Estimated by a model fitted to DFT

{"compound": "monoclinic ZrO2", "space_group": "P21/c", "system": "C on O's site next to C on Zr's site", "method": "ML-estimated hybrid DFT (HSE06)", "E_bind (Fermi level at the host's own trapped hole's level, positive if bound) [eV]": 1.78}
{"compound": "aluminium nitride", "system": "oxygen–iron defect pair (ON–FeAl)", "method": "ML-predicted hybrid DFT (HSE06)", "E_bind ((Fe_Al-O_N)[+] formed from Fe_Al[0] + O_N[+], positive if bound) [eV]": 0.14}
{"compound": "α-Al2O3", "space_group": "R-3c", "system": "C on Al's site next to P on Al's site", "method": "surrogate hybrid DFT (HSE06)", "E_bind ((C_Al-P_Al)[3-] formed from C_Al[3-] + P_Al[0], positive if bound) [eV]": 3.23}
{"compound": "monoclinic hafnium(IV) oxide", "space_group": "P2₁/c, no. 14", "system": "niobium–boron defect pair (NbHf–BHf)", "method": "estimated hybrid DFT (HSE06)", "E_bind ((B_Hf-Nb_Hf)[3-] formed from B_Hf[2-] + Nb_Hf[-], positive if bound) [eV]": -0.02}
{"compound": "zinc monoxide", "system": "silicon–fluorine defect pair (SiZn–FO)", "method": "ML-estimated hybrid DFT (HSE06)", "E_bind ((F_O-Si_Zn)[3+] formed from F_O[+] + Si_Zn[2+], positive if bound) [eV]": -1.35}
{"compound": "indium monophosphide", "system": "tin–aluminum defect pair (SnIn–AlIn)", "method": "ML-predicted hybrid DFT (HSE06)", "E_bind ((Al_In-Sn_In)[+] formed from Al_In[0] + Sn_In[+], positive if bound) [eV]": -0.02}
{"compound": "HfZrO4", "space_group": "Pc", "system": "interstitial F next to interstitial Na, an ordered alloy", "method": "ML-estimated hybrid DFT (HSE06)", "E_bind (Fermi energy at mid-gap, positive if bound) [eV]": 0.53}
{"compound": "alpha-quartz SiO2", "space_group": "P3221", "system": "Y on Si's site next to interstitial F", "method": "ML-estimated hybrid DFT (HSE06)", "E_bind ((Y_Si-Fᵢ)[+] formed from Y_Si[0] + Fᵢ[+], positive if bound) [eV]": 1.87}
{"compound": "anatase (titanium(IV) oxide)", "system": "copper–boron defect pair (Cuᵢ–B_Ti)", "method": "ML-predicted hybrid DFT (HSE06)", "E_bind (neutral pair from neutral constituents, positive if bound) [eV]": 3.56}
{"compound": "4H-carborundum", "system": "lithium–chlorine defect pair (Liᵢ–Cl_C)", "method": "ML-predicted hybrid DFT (HSE06)", "E_bind ((Cl_C-Liᵢ)[2+] formed from Cl_C[+] + Liᵢ[+], positive if bound) [eV]": 0.86}
{"compound": "elemental silicon", "system": "nitrogen–gallium defect pair (Nᵢ–Ga_Si)", "method": "surrogate hybrid DFT (HSE06)", "E_bind ((Ga_Si-Nᵢ)[0] formed from Ga_Si[-] + Nᵢ[+], positive if bound) [eV]": 0.93}
{"compound": "beta-trisilicon tetranitride", "system": "silicon–phosphorus defect pair (SiN–PN)", "method": "estimated hybrid DFT (HSE06)", "E_bind (neutral pair from neutral constituents, positive if bound) [eV]": 0.81}